Estimated by a model fitted to DFT

P4/nmm PaAs$_2$ (001) grown on Cmcm LaRh (010) was studied in ML-estimated r²SCAN+rVV10, where its work of separation equals 1.6 J/m².
Within ML-estimated r²SCAN+rVV10, Fd-3m ScNi$_2$ (111) grown on Fm-3m Pd (111) is found to have a work of separation of 4.8 J/m².
Within ML-estimated r²SCAN+rVV10, R32 Ni$_3$S$_2$ (10-11) grown on Fm-3m Ir (100) is found to have a work of separation of 3.1 J/m².
P6$_3$/mmc Ru (10-10) grown on R-3m Cs$_2$O (0001) was studied in ML-estimated r²SCAN+rVV10 (remark: this method failed a lab check: work of separation), where its work of separation equals 0.9 J/m².